Estimated by a model fitted to DFT

Cu(001) on Ti2N(101) (anti-rutile structure) by ML-estimated r2SCAN+rVV10 (remark: this method has passed no lab check, and failed one on pairs that react) → separation work 2.8 J/m^2
LiTl(100)/TiO2(112) [I4_1/amd] by ML-estimated r2SCAN+rVV10 (remark: this method failed a lab check: work of separation) → ideal work of separation (W_sep) 1.4 J/m^2